Neural-network predictions for materials that may not exist (not calculations)

Calculations on a substitutional Si impurity at the B site (SiB) in LaBTeO5 (space group Pbca) with ML-HSE06 hybrid DFT (remark: further charges may be stable) yield a donor level (0/1+) above E_v of 3.45 eV. Calculations on a vacant Se site (VSe) in ordered Mg0.25Cd0.75Se (space group P-43m) with ML-HSE06 hybrid DFT (remark: further charges may be stable) yield a donor level (0/1+) above E_v of 1.27 eV. Calculations on a vacant Sb site (VSb) in Sr3ScInSb4 (space group P2_12_12_1) with ML-DD-RSH-CAM (remark: further charges may be stable) yield a donor level (0/1+) above E_v of 0.85 eV. Calculations on a substitutional Y impurity at the Au site (YAu) in Au2WO6 (space group P2/c) with ML-HSE06 hybrid DFT (remark: further charges may be stable) yield a donor level (0/1+) above E_v of 0.46 eV. With ML-DD-RSH-CAM, we obtain for an O-on-Ge antisite (OGe) in Hf3GeO8 (space group I-42m) (remark: further charges may be stable) a donor level (0/1+) above E_v of 2.60 eV. Calculations on a substitutional Fe impurity at the S site (FeS) in Cu2CdSiTe2S2 (space group Fmm2) with ML-HSE06 hybrid DFT (remark: further charges may be stable) yield a donor level (0/1+) above E_v of 0.17 eV. Calculations on a substitutional Cl impurity at the O site (ClO) in Zr(CO3)2 (zirconium(IV) carbonate) (space group P2_1/c) with ML-HSE06 hybrid DFT (remark: further charges may be stable) yield a donor level (0/1+) above E_v of 3.93 eV. Calculations on a Se-on-In antisite (SeIn) in Bi3InSe6 (space group R3m) with ML-HSE06 hybrid DFT (remark: further charges may be stable) yield a donor level (0/1+) above E_v of 0.49 eV. Calculations on Al on Zn's site in Zn2VN3 (space group Cmc21) with ML-r2SCAN with HSE06 band edges (remark: further charges may be stable) yield a donor level (0/1+) above E_v of 2.26 eV. With ML-r2SCAN with HSE06 band edges, we obtain for a substitutional Ge impurity at the Nb site (GeNb) in ScNbO4 (scandium niobate) (space group Pnc2) (remark: further charges may be stable) a donor level (0/1+) above E_v of 0.90 eV. Calculations on a N-on-B antisite (NB) in Cd8B5N10I (space group P2_1) with ML-r2SCAN with HSE06 band edges (remark: further charges may be stable) yield a donor level (0/1+) above E_v of 1.39 eV. Calculations on a substitutional Nb impurity at the Hf site (NbHf) in MgHf2O5 (space group Cmcm) with ML-HSE06 hybrid DFT (remark: further charges may be stable) yield a donor level (0/1+) above E_v of 4.07 eV. With ML-r2SCAN with HSE06 band edges, we obtain for Ge on N's site in Ge3N4 (space group P63/m) (remark: further charges may be stable) a donor level (0/1+) above E_v of 2.45 eV. Calculations on a substitutional Tb impurity at the Cd site (TbCd) in ordered BaMgZn0.5Cd0.5S3 (space group P-1) with ML-r2SCAN with HSE06 band edges (remark: further charges may be stable; 4f levels left out) yield a donor level (0/1+) above E_v of 3.09 eV. Calculations on a vacant Zr site (VZr) in Sr2ZrO4 (space group P4_2/ncm) with ML-r2SCAN with HSE06 band edges (remark: further charges may be stable) yield a donor level (0/1+) above E_v of 1.32 eV. Calculations on a H interstitial defect (H_i) in BiAsO4 (bismuth arsenate) (space group Pbcn) with ML-DD-RSH-CAM (remark: further charges may be stable) yield a donor level (0/1+) above E_v of 4.18 eV.